Calculated results with some random noise added

{"compound": "HfO2", "space_group": "Pca21", "system": "complex of N on the O site and Si at a Hf site", "method": "approximate HSE06", "binding energy (positive if they attract) (N_O(+3) + Si_Hf(0) → N_O–Si_Hf(+3)) [eV]": 2.44}